# ML estimates for known or invented materials (not calculations)

According to ML-DFT (r2SCAN), pyrite-type SiN2 has a bulk/shear modulus ratio of 1.213.
According to ML-DFT (r2SCAN), ZnLaGe2 [#62] has a bulk/shear modulus ratio of 1.65.
According to ML-r²SCAN+U, MnTa3O8 [#8] has a bulk/shear modulus ratio of 2.81.
According to ML-r²SCAN+rVV10, BaCu2SnSe3S [P1] has a bulk/shear modulus ratio of 2.25.